a-Al₂O₃ with an Au₃Ru metal gate by ML-r2SCAN meta-GGA (remark: a learned potential made the glass; this method failed a lab check) -> effective work function 4.97 eV
a-ZrO₂ with a largely disordered HfPt metal gate by ML-r2SCAN meta-GGA (remark: a learned potential made the glass; this method failed a lab check) -> effective work function 3.66 eV
largely disordered Cd3Al on amorphous HfO2 with 7 O/nm² between them by ML-r2SCAN meta-GGA (remark: a learned potential made the glass; this method failed a lab check) -> effective work function 4.36 eV
a-Al₂O₃ with a Mg₃W metal gate by ML-r2SCAN meta-GGA (remark: a learned potential made the glass; this method failed a lab check) -> effective work function 3.40 eV
a-Al₂O₃ with a Ba₃Nb metal gate by ML-r2SCAN meta-GGA (remark: a learned potential made the glass; this method failed a lab check) -> effective work function 3.26 eV
IrSc on amorphous SiO2 by ML-r2SCAN meta-GGA (remark: a learned potential made the glass; this method failed a lab check) -> effective work function 3.50 eV
a-Al₂O₃ with a crystalline Ta₃CoC₄ metal gate, with 4.5 O/nm² at the interface by ML-r2SCAN meta-GGA (remark: a learned potential made the glass; this method failed a lab check) -> effective work function 4.20 eV
a-Al₂O₃ with a crystalline Ta₃ZrC₄ metal gate, with 7 O/nm² at the interface by ML-r2SCAN meta-GGA (remark: a learned potential made the glass; this method failed a lab check) -> effective work function 4.27 eV